Approximate values: calculated results with some random noise added.

The approximate PBE0 value of the transition level ε(+2/0) measured from the VBM for the V_O defect in IGZO (InGaZnO4) (P2/m, No. 10, ordered arrangement of the alloy atoms) is about 2.74 eV.
If you need the ΔE_c (Si0.5Ge0.5 relative to Si) for the Si0.5Ge0.5/Si(111) heterointerface (remark: the alloy is an ordered stand-in), approximate DFT (r2SCAN) gives -0.04 eV.
Estimated interface segregation energy E_seg with respect to bulk Si for Ga in place of Ge or Si at the interface of Si0.5Ge0.5 on Si(111) (1.95×10¹⁴ per cm²) (remark: the alloy is an ordered stand-in) (approximate hybrid DFT (HSE06)): about -0.35 eV.
Approximate hybrid DFT (HSE06) puts the binding energy of the complex (neutral defects, positive means attraction) for the La_Hf-In_Hf complex in monoclinic hafnium oxide (remark: the host may rearrange around In_Hf–La_Hf(0)) at about 1.79 eV.
Estimated dopant energy at the interface relative to that in bulk Al0.5Ga0.5As for Sn in place of Al or Ga at the interface of Al0.5Ga0.5As on GaAs(001) (1.56×10¹⁴ per cm²) (approximate DFT (r2SCAN)): about 0.03 eV.
In this work, the binding energy of the complex ((Al_Hf–Ta_Hf)^{••} formed from Al_Hf^{•} + Ta_Hf^{•}, positive means attraction) for the Ta_Hf-Al_Hf complex in polar orthorhombic hafnium oxide (Pca21, No. 29) (remark: the host may rearrange around Al_Hf(+1)) at the approximate hybrid DFT (HSE06) level is about 0.39 eV.
For the ΔE_c (GaSb relative to In0.1875Al0.8125Sb) for the interface of Al0.8125In0.1875Sb with GaSb, strained to GaSb (001), the approximate HSE06 + spin-orbit coupling value is about -0.13 eV.
